Formula & Symmetry & Case & Theory & Isotopically pure lattice thermal conductivity [W m-1 K-1] \\
\hline
Tl$_{2}$Zn$_{11}$TeSe$_{11}$ & P2$_{1}$/m & 300 K & ML-r2SCAN meta-GGA & 0.72 \\